# Values estimated by a neural network for real and hypothetical materials (not calculations)

compound, theory, remark, result
amorphous Al0.7Mg0.3O0.98N0.25 on GaN, ML-r²SCAN with hybrid band edges, a learned potential made the glass; this method failed a lab check, conduction-band edge of Al0.7Mg0.3O0.98N0.25 above that of GaN 1.7 eV
a-Si0.8Hf0.2O1.71N0.19/InAlAs2 interface, ML-r²SCAN with hybrid band edges, a learned potential made the glass; this method failed a lab check, conduction-band edge of Si0.8Hf0.2O1.71N0.19 above that of InAlAs2 3.0 eV
amorphous P0.7Si0.3O1.41N0.16 on GaN, ML-r²SCAN with hybrid band edges, a learned potential made the glass; this method failed a lab check, conduction-band edge of P0.7Si0.3O1.41N0.16 above that of GaN 4.4 eV
a-Lu0.9Ga0.1O1.5/GaN interface, ML-r²SCAN with hybrid band edges, a learned potential made the glass; this method failed a lab check, conduction-band edge of Lu0.9Ga0.1O1.5 above that of GaN 1.2 eV
amorphous P2O3 on monolayer MoS2, ML-r²SCAN with hybrid band edges, a learned potential made the glass; this method failed a lab check, conduction-band edge of P2O3 above that of MoS2 3.0 eV
a-Tm0.8Ca0.2O1.4/4H-SiC interface, ML-r²SCAN with hybrid band edges, a learned potential made the glass; this method failed a lab check; 4f levels left out, conduction-band edge of Tm0.8Ca0.2O1.4 above that of 4H-SiC -0.1 eV
a-Ta0.7Lu0.3O1.6N0.4/SiGe3 interface, ML-r²SCAN with hybrid band edges, a learned potential made the glass; this method failed a lab check, conduction-band edge of Ta0.7Lu0.3O1.6N0.4 above that of SiGe3 1.2 eV
amorphous Ta0.7Sm0.3O2.2 on Si, ML-r²SCAN with hybrid band edges, a learned potential made the glass; this method failed a lab check; 4f levels left out, conduction-band edge of Ta0.7Sm0.3O2.2 above that of Si 1.0 eV
a-Si0.8Fe0.2O1.9/GaN interface, ML-r²SCAN with hybrid band edges, a learned potential made the glass; this method failed a lab check, conduction-band edge of Si0.8Fe0.2O1.9 above that of GaN 2.8 eV
a-Zr0.8Ga0.2O1.9/InP interface, ML-r²SCAN with hybrid band edges, a learned potential made the glass; this method failed a lab check, conduction-band edge of Zr0.8Ga0.2O1.9 above that of InP 2.1 eV
a-Si0.6Al0.4N1.2/MoS2 monolayer interface, ML-r²SCAN with hybrid band edges, a learned potential made the glass; this method failed a lab check, conduction-band edge of Si0.6Al0.4N1.2 above that of MoS2 1.6 eV
amorphous Y0.9Al0.1O1.29N0.14 on GaN, ML-r²SCAN with hybrid band edges, a learned potential made the glass; this method failed a lab check, conduction-band edge of Y0.9Al0.1O1.29N0.14 above that of GaN 1.4 eV